Machine-learning estimates, not calculations

compound & case & functional & migration enthalpy [eV] \\
\hline
HfO2 & Mn on interstitial sites in charge state 0, monoclinic & surrogate HSE06 & 2.64 \\